ML-r2SCAN+rVV10 gives orthorhombic AlCdSbTe in Pca2₁, #29 (at T = 300 K) an isotopically pure lattice thermal conductivity of 4.5 W/(m·K).